Estimates from a network trained on simulations for possibly hypothetical materials (not simulated directly)

Crystal & Space group & Case & Method & Remark & Result \\
\hline
CrTe2 & P63mc & (0001) surface & ML-r2SCAN+rVV10 & - & electron work function 5.3 eV \\
orthorhombic Cr$_{2}$GeO$_{4}$ & Fddd, orthorhombic & - & ML-DFT-HSE06 & - & optical dielectric constant 4.1 \\
largely disordered Sc$_{3}$Ni/amorphous HfO$_{2}$ & - & - & ML-DFT-r2SCAN & a learned potential made the glass; this method failed a lab check & effective work function (EWF) 3.4 eV \\
AlAs/In0.625Al0.125Ga0.25As on In0.375Ga0.625As(001) & - & - & ML-HSE06 + spin-orbit coupling & this method failed a lab check & conduction band discontinuity ΔE$_{c}$ (positive if higher in In$_{0.625}$Al$_{0.125}$Ga$_{0.25}$As) -0.5 eV \\
Pd alloyed with Hf (T = 400 K) & - & - & ML-DFT-r2SCAN & - & intergranular segregation free energy -0.1 eV \\
62.1HfO$_{2}$-25.5Al$_{2}$O$_{3}$-12.4Ta$_{2}$O$_{5}$ glass (mol%) & - & - & ML-r2SCAN+rVV10 & a learned potential made the glass & ρ 7.4 g/cm3 \\
P63/mmc Sm(0001) on Fd-3m ZrMo2(100) & - & - & ML-r2SCAN+rVV10 & this method failed a lab check & work of separation W$_{sep}$ 3.3 J/m2 \\
trigonal K$_{2}$PbF$_{6}$ & P-3m1, trigonal & at 300 K & ML-DFT-r2SCAN & - & isotopically pure lattice thermal conductivity 0.8 W/m·K \\
52Al$_{2}$O$_{3}$-48Sc$_{2}$O$_{3}$ glass (mol%) & - & - & an ML model of a learned potential & - & ρ 3.4 g/cm3 \\
Rh5Si2 & C2/c & - & ML-DFT-r2SCAN & - & estimated band-gap energy 0.0 eV \\
tetragonal MgZn$_{2}$P$_{2}$(103) & P-4m2, tetragonal & from the bulk band edges & ML-DFT-r2SCAN & - & VBM depth below vacuum 4.6 eV \\
monoclinic Na$_{4}$NiSe$_{3}$ & C2/m, monoclinic & - & ML-r2SCAN+U & - & estimated band-gap energy 1.1 eV \\
monoclinic Zn(NH$_{2}$SO$_{3}$)$_{2}$·4H$_{2}$O & C2/c, monoclinic & - & ML-DFT-HSE06 & - & estimated band-gap energy 7.2 eV \\
AlTa/amorphous ZrO$_{2}$ & - & - & ML-DFT-r2SCAN & a learned potential made the glass; this method failed a lab check & effective work function (EWF) 3.7 eV \\
cubic Mn$_{5}$Rh$_{3}$Al$_{8}$ & Pm-3m, cubic & - & ML-DFT-r2SCAN & - & E$_{f}$ -0.6 eV atom⁻¹ \\
tetragonal LaCu$_{2}$O$_{4}$ & I4$_{1}$/a, tetragonal & - & ML-DFT-r2SCAN & - & ion-clamped dielectric constant (r²SCAN) 7.7 \\
Ru(0001) on a MgWO$_{4}$(010) (wolframite structure) substrate & - & - & ML-r2SCAN+rVV10 with HSE06 band edges & - & n-type Schottky barrier height 0.7 eV \\
junction between AlGaAs (Al content 56.25%) and In$_{0.5}$Al$_{0.1875}$Ga$_{0.3125}$As grown on In$_{0.018}$Ga$_{0.982}$As(110) & - & - & ML-HSE06 + spin-orbit coupling & this method failed a lab check & conduction band discontinuity ΔE$_{c}$ (positive if higher in In$_{0.5}$Al$_{0.1875}$Ga$_{0.3125}$As) -0.5 eV \\
orthorhombic AlPtGe$_{2}$(031) & Immm, orthorhombic & - & ML-DFT-r2SCAN & - & electron work function 4.5 eV \\
tetragonal Rb$_{2}$SF$_{4}$ & P4/mmm, tetragonal & - & ML-DFT-r2SCAN & - & ion-clamped dielectric constant (r²SCAN) 2.1 \\
monoclinic Ba$_{3}$Ag$_{2}$P$_{4}$ & C2/m, monoclinic & - & ML-DFT-HSE06 & - & estimated band-gap energy 0.0 eV \\
tetragonal AgAlSe$_{2}$(110) & I-42d, tetragonal & - & ML-r2SCAN+rVV10 & - & VBM depth below vacuum 6.1 eV \\
tetragonal IrMgGa$_{2}$ & P4/mmm, tetragonal & - & ML-DFT-r2SCAN & - & ħω_p 6.3 eV \\
Ta$_{2}$Se/1L GaTe & - & - & ML-r2SCAN+rVV10 & - & work of separation without relaxation 0.3 J/m2 \\